Estimates for ideal, clean interfaces

| Formula | Functional | Remark | Result |
|---|---|---|---|
| tetragonal Ti₃Ge(101) grown on orthorhombic MgTi₂O₅(001) | ML-r2SCAN+rVV10 | this method failed a lab check: work of separation | work per unit area to separate the interface into two free surfaces 2.88 J m⁻² |
| NaCl-type LaBi(100) grown on cubic NaF(100) | ML-r2SCAN+rVV10 | this method failed a lab check: work of separation | work per unit area to separate the interface into two free surfaces 0.56 J m⁻² |
| orthorhombic SrSnO₃(010) grown on monoclinic XeF₄(102̄) | ML-r2SCAN+rVV10 | - | work per unit area to separate the interface into two free surfaces 0.83 J m⁻² |
| L12 VIr₃(111) grown on hexagonal MoTe₂(0001) | ML-r2SCAN+rVV10 | this method failed a lab check: work of separation | work per unit area to separate the interface into two free surfaces 1.47 J m⁻² |
| rhombohedral PdCoO₂(011̄5) grown on tetragonal YB₄(100) | ML-r2SCAN+rVV10 | - | work per unit area to separate the interface into two free surfaces 2.99 J m⁻² |
| P6/mmm ScB2(10-11) on Pm-3m MgPd(111) | ML-r2SCAN+rVV10 | - | work per unit area to separate the interface into two free surfaces 2.71 J m⁻² |
| rhombohedral LiRhO₂(101̄4) grown on trigonal BaSb₂O₆(112̄0) | ML-r2SCAN+rVV10 | - | work per unit area to separate the interface into two free surfaces 2.06 J m⁻² |
| orthorhombic VB(010) grown on fcc Rh(110) | ML-r2SCAN+rVV10 | - | work per unit area to separate the interface into two free surfaces 5.43 J m⁻² |
| I4/mmm MoSi2(001) on Cmcm CaTi2O4(010) | ML-r2SCAN+rVV10 | - | work per unit area to separate the interface into two free surfaces 2.7 J m⁻² |
| tetragonal CuAl₂(211) grown on cubic LaN(100) | ML-r2SCAN+rVV10 | this method failed a lab check: work of separation | work per unit area to separate the interface into two free surfaces 1.93 J m⁻² |
| tetragonal NiF₂(100) grown on monoclinic TiS₃(001) | ML-r2SCAN+rVV10 | - | work per unit area to separate the interface into two free surfaces 0.26 J m⁻² |
| TiAl-terminated Ti₃AlN(111)/CuPd(110) interface | ML-r2SCAN+rVV10 | this method has passed no lab check, and failed one on pairs that react | reversible work per unit area to separate the interface into two free surfaces 4.42 J m⁻² |
| cubic Cu₃NbSe₄(100) grown on cubic AlAs(100) | ML-r2SCAN+rVV10 | - | work per unit area to separate the interface into two free surfaces 1.2 J m⁻² |
| cubic SrS(100) grown on zircon-type HfSiO₄(110) | ML-r2SCAN+rVV10 | - | work per unit area to separate the interface into two free surfaces 0.48 J m⁻² |
| P63/mmc Cd(10-11) on Fm-3m Rh(100) | ML-r2SCAN+rVV10 | - | work per unit area to separate the interface into two free surfaces 3.53 J m⁻² |
| MAX-phase Ti₂GaN(0001) grown on anti-Ruddlesden–Popper Ca₄Bi₂O(001) | ML-r2SCAN+rVV10 | this method failed a lab check: work of separation | work per unit area to separate the interface into two free surfaces 1.61 J m⁻² |
| Pmc21 AlInN2(100) [wurtzite (11-20)] on R-3c LaAlO3(10-14) | ML-r2SCAN+rVV10 | - | work per unit area to separate the interface into two free surfaces 2.29 J m⁻² |
| Pnma ZrPtGe(001) on P42/nmc Nb4O5(201) | ML-r2SCAN+rVV10 | - | work per unit area to separate the interface into two free surfaces 2.24 J m⁻² |
| RuAl(110) on CaZrO3(001) (orthorhombic perovskite structure) | ML-r2SCAN+rVV10 | this method failed a lab check: a work of adhesion's change between two substrates | reversible work per unit area to separate the interface into two free surfaces 1.49 J m⁻² |
| monoclinic ZrTe₃(001) grown on cubic InP(110) | ML-r2SCAN+rVV10 | this method failed a lab check: work of separation | work per unit area to separate the interface into two free surfaces 0.45 J m⁻² |
| face-centered cubic Ni(100) grown on cubic InP(110) | ML-r2SCAN+rVV10 | this method failed a lab check: work of separation | work per unit area to separate the interface into two free surfaces 2.95 J m⁻² |
| Fd-3m HfW2(100) on Im-3m W(111) | ML-r2SCAN+rVV10 | - | work per unit area to separate the interface into two free surfaces 5.33 J m⁻² |
| cubic CoSi(110) grown on face-centered cubic Ni(111) | ML-r2SCAN+rVV10 | - | work per unit area to separate the interface into two free surfaces 3.82 J m⁻² |
| hexagonal Ru₇B₃(112̄0) grown on AuCu3-type TmIn₃(110) | ML-r2SCAN+rVV10 | - | work per unit area to separate the interface into two free surfaces 3.56 J m⁻² |